Machine-learning estimates for possibly hypothetical materials (not first-principles results):

With ML-r2SCAN+rVV10, we obtain for MgPTeS2 (C2/m) (calculated at 300 K) a wave-like tunneling share of κL in percent of 2.6.
Calculations on Lu4O7 (P-1) (calculated at 300 K) with ML-r2SCAN yield a wave-like tunneling share of κL in percent of 4.3.
With ML-r2SCAN+U, we obtain for La2CaMnO6 (P2_1/c) (calculated at 300 K) a wave-like tunneling share of κL in percent of 11.3.
Calculations on AuLi2VO6 (I-42m) (at 300 K) with ML-r2SCAN+U yield a wave-like tunneling share of κL in percent of 12.6.
Calculations on MgSrGeO4 (P2_12_12_1) (calculated at 300 K) with ML-r2SCAN yield a wave-like tunneling share of κL in percent of 21.4.
With ML-r2SCAN, we obtain for La3SbN2 (Pmmn) (calculated at 300 K) a wave-like tunneling share of κL in percent of 5.2.
Calculations on AcBr4 (Fdd2) (calculated at 300 K) with ML-r2SCAN yield a wave-like tunneling share of κL in percent of 20.6.
With ML-r2SCAN+rVV10, we obtain for Ag3Cu3P2S8 (P1) (at 300 K) a wave-like tunneling share of κL in percent of 29.2.